Values estimated by a neural network for materials that may not exist (not calculations).

| Crystal | Theory | Remark | Electron injection barrier [eV] |
|---|---|---|---|
| Ag2O(110) contacted by TiN(100) | ML-r2SCAN+rVV10 with HSE06 band edges | this method failed a lab check | 0.1 |
| Pm-3m YMg(110) on P42/nmc HfO2(101) | ML-r2SCAN+rVV10 with HSE06 band edges | this method failed a lab check | 1.5 |
| P4/mmm CoPt(100) on Fm-3m MnS(100) | ML-r2SCAN+rVV10 with HSE06 band edges | this method failed a lab check | 1.4 |
| MgV2O6(201) contacted by NiSi(001) | ML-r2SCAN+rVV10 with HSE06 band edges | this method failed a lab check | 0.5 |
| Fd-3m LiGa(110) on F-43m InP(110) | ML-r2SCAN+rVV10 with HSE06 band edges | this method failed a lab check | 0.1 |
| FeGa3(111) contacted by monoclinic MoO2(010) | ML-r2SCAN+rVV10 with HSE06 band edges | this method failed a lab check | 0.3 |
| P-31c Ti6O(0001) on Fm-3m LaN(100) | ML-r2SCAN+rVV10 with HSE06 band edges | this method failed a lab check | -0.6 |
| B6P(10-11) contacted by Nb(110) | ML-r2SCAN+rVV10 with HSE06 band edges | this method failed a lab check | 1.2 |
| P42/mnm IrO2(110) on F-43m ZnS(110) | ML-r2SCAN+rVV10 with HSE06 band edges | this method failed a lab check | 2.0 |
| Cr2O3(0001) contacted by Fe3O4(111) | ML-r2SCAN+rVV10 with HSE06 band edges | this method failed a lab check | 1.8 |
| PdS(110) contacted by Ag(100) | ML-r2SCAN+rVV10 with HSE06 band edges | this method failed a lab check | -0.1 |
| Pmmn RuB2(001) on F-43m ZnS(110) | ML-r2SCAN+rVV10 with HSE06 band edges | this method failed a lab check | 1.6 |
| NaTlO2(10-11) contacted by Na(100) | ML-r2SCAN+rVV10 with HSE06 band edges | this method failed a lab check | -0.5 |
| TlBiTe2(0001) contacted by VN(100) | ML-r2SCAN+rVV10 with HSE06 band edges | this method failed a lab check | -0.5 |
| InPO4(001) contacted by Hf2S(10-12) | ML-r2SCAN+rVV10 with HSE06 band edges | this method failed a lab check | 1.1 |
| Pm-3m BaNbO3(110) on Pmc21 AlInN2(100) [wurtzite (11-20)] | ML-r2SCAN+rVV10 with HSE06 band edges | this method failed a lab check | 0.3 |
| Pm-3m TiRu(110) on I4/mmm La2O2Te(103) | ML-r2SCAN+rVV10 with HSE06 band edges | this method failed a lab check | 1.0 |
| P63/mmc AuSn(10-10) on F-43m AlSb(110) | ML-r2SCAN+rVV10 with HSE06 band edges | this method failed a lab check | 1.1 |
| AlN(11-20) contacted by Ag(100) | ML-r2SCAN+rVV10 with HSE06 band edges | this method failed a lab check | 2.8 |
| MgF2(100) contacted by RuO2(110) | ML-r2SCAN+rVV10 with HSE06 band edges | this method failed a lab check | 4.4 |
| NaRhO2(10-14) contacted by YCu5(10-10) | ML-r2SCAN+rVV10 with HSE06 band edges | this method failed a lab check | 1.6 |
| MnSe(100) contacted by TiSi2(001) (Fddd) | ML-r2SCAN+rVV10 with HSE06 band edges | this method failed a lab check | 1.3 |
| P42/mnm IrO2(100) on Fm-3m CaS(100) | ML-r2SCAN+rVV10 with HSE06 band edges | this method failed a lab check | 2.0 |
| monoclinic Al2O3(100) contacted by Ho(0001) | ML-r2SCAN+rVV10 with HSE06 band edges | this method failed a lab check; 4f levels left out | 1.2 |